Predictions of a model fitted to DFT for real and hypothetical materials:

Calculations on Ho on Mg's site in MgAl2Se4 (C2/m) (in the growth that favours it most) with ML-r2SCAN+rVV10 with HSE06 band edges (remark: further charges may be stable) yield a ΔHf (EF = E_VBM + Eg/2) of 0.0 eV.